Approximate values from a learned model (not simulated directly):

- melt-quenched amorphous Ge<sub>26</sub>Si<sub>9</sub>Te<sub>15</sub>Se<sub>50</sub> (at.%): ML-r2SCAN+D3 (remark: a learned potential made the glass) predicted energy gap excluding band tails 1.45 eV
- CdAsS2Cl (Pnma): ML-HSE06+D3 ΔE<sub>f</sub> -0.60 eV atom⁻¹
- melt-quenched amorphous (ZrO<sub>2</sub>)<sub>0.64</sub>(SrO)<sub>0.19</sub>(GeO<sub>2</sub>)<sub>0.17</sub>: ML-r2SCAN+rVV10 (remark: a learned potential made the glass) density 5.03 g/cc
- Sc3RuC4 on InAlAs2(001): ML-r2SCAN interfacial energy per unit area (γ<sub>int</sub>) -0.23 J m⁻²